At the ML-r2SCAN level, Li2TaVS4 in P-6m2 shows a predicted least direct gap of 0.8 eV.
At the ML-HSE06 level, SrYAuTe<sub>3</sub> in Cmcm shows a predicted least direct gap of 1.4 eV.
At the ML-HSE06 level, Sc(SeO3)Cl in Pnma shows a predicted least direct gap of 5.7 eV.
According to ML-r2SCAN, PbMnHf<sub>2</sub>Se<sub>6</sub> in P-3 has a predicted least direct gap of 1.3 eV.
At the ML-r²SCAN+U level, KMnF4 in P21/c shows a predicted least direct gap of 2.1 eV.
According to ML-HSE06, PdPt<sub>2</sub>P<sub>6</sub> in P2<sub>1</sub>/c has a predicted least direct gap of 1.1 eV.
At the ML-HSE06 level, CaMnSiS<sub>4</sub> in Ama2 shows a predicted least direct gap of 3.5 eV.
At the ML-r2SCAN level, Zn2WO5 in C2/c shows a predicted least direct gap of 2.6 eV.
At the ML-r2SCAN level, K2W7O22 in C2/c shows a predicted least direct gap of 2.5 eV.
At the ML-HSE06 level, LaAmTeO<sub>6</sub> in P-31c shows a predicted least direct gap of 3.3 eV.
According to ML-HSE06, Cs<sub>3</sub>Pa<sub>3</sub>Sn<sub>2</sub>Se<sub>11</sub> in P2<sub>1</sub>/m has a predicted least direct gap of 1.7 eV.
According to ML-HSE06, Cs<sub>2</sub>RbAgSe<sub>2</sub> in P4/nmm has a predicted least direct gap of 2.3 eV.
According to ML-r²SCANh, Ba8Bi3AsSe2 in C2 has a predicted least direct gap of 1.6 eV.
At the ML-HSE06 level, C<sub>16</sub>H<sub>19</sub>NO<sub>2</sub> in P2<sub>1</sub> shows a predicted least direct gap of 4.8 eV.
At the ML-HSE06 level, AcMg<sub>3</sub>Sb<sub>3</sub> in R-3 shows a predicted least direct gap of 1.8 eV.
According to ML-r2SCAN, ammonium beryllium phosphate in Pna2<sub>1</sub> has a predicted least direct gap of 6.1 eV.